Compound, Space group, Case, Theory, Remark, Result
Bi3Co3O11, "Pn-3, #201", -, ML-r2SCAN, -, modulus of rigidity 89 GPa
Pnma NiSi(011) on P42/nmc HfO2(101), -, -, ML-r2SCAN+rVV10, this method failed a lab check, separation work 1.46 J/m2
ordered Mg0.8Zn0.2Se, "R3m, #160", -, ML-r2SCAN and HSE06, -, electronic part of the relative permittivity (ε_el) 4.55
Zr6Sn7O26, "C2/c, #15", -, "ML-HSE06, on the structure from r2SCAN", -, high-frequency dielectric constant (HSE06) 4.15
Gd2NiRh, "Pmc21, #26", "Ni–Rh exchange defect, charge: 0", ML-r2SCAN, -, formation energy of a pair of neighbouring anti-site defects 0.18 eV
NaUCl6, C2/m, -, ML-r2SCAN+rVV10, -, conduction-band effective mass 9.9 m_e
(001) CaCN2 surface, "Pnma, #62", -, ML-r2SCAN+rVV10, -, ionization energy 5.55 eV
Sb2Se3 (100) [Pnma]/SrTiN2 (001) [P4/nmm], -, -, ML-r2SCAN+rVV10 with HSE06 band edges, -, valence band offset ΔE_v (positive if lower in SrTiN2) -0.99 eV
BaPb4Cl10, R-3m, -, ML-HSE06, -, predicted VBM–CBM gap 4.48 eV
Bi(0001) on AlF3(01−12) (rhombohedral trifluoride structure), -, -, ML-r2SCAN+rVV10, this method failed a lab check, ideal work of separation (W_sep) 0.23 J/m2
B in Ti at 600 K, -, -, ML-r2SCAN, -, free energy change per solute atom on segregation from the bulk to grain boundaries -0.38 eV
amorphous Sc62Ni38 oxynitride with 45% N, -, -, ML-r2SCAN+rVV10, a learned potential made the glass, formation energy per atom -2.20 eV atom⁻¹
Fe (110) on top of Sr2TiO4 (001), -, -, ML-r2SCAN+rVV10 with HSE06 band edges, -, electron injection barrier 0.04 eV
Ga2Al2As2O9, Pbam, Ge on As's site, ML-r2SCAN with HSE06 band edges, further charges may be stable, acceptor level (-1/0) above E_v 2.18 eV
Ag2InF8, C2/m, -, ML-PBEsol+U, without LO-TO splitting, highest-frequency Γ mode without LO–TO splitting 536 cm⁻¹
Si0.125Ge0.875/Si0.21875Ge0.78125 on Si0.5Ge0.5(001), -, -, ML-HSE06 with spin–orbit coupling, this method failed a lab check, valence band offset ΔE_v (positive if lower in Si0.21875Ge0.78125) 0.10 eV